Predictions of a model fitted to DFT for materials that may not exist.

Calculations on LiCs2MoF6 [Fm-3m] with ML-DFT-HSE06 yield a predicted energy gap of 4.7 eV.
Calculations on Ba4CeRh3O12 [C2/m] with ML-DFT-HSE06 yield a predicted energy gap of 0.9 eV.